Calculated results with some random noise added

| formula | symmetry | system | method | result |
|---|---|---|---|---|
| indium gallium zinc oxide | P2/m | tin–magnesium defect pair (Sn_In–Mg_Zn), compositionally ordered alloy | approximate HSE06 | complex binding energy (neutral pair from neutral constituents, positive means attraction) -0.08 eV |
| monoclinic zirconium(IV) oxide | - | vacancy–niobium defect pair (Vac_O–Nb_Zr) | approximate HSE06 | complex binding energy ((Nb_Zr-Vac_O)⁻ formed from Nb_Zr⁻ + Vac_O⁰, positive means attraction) 0.59 eV |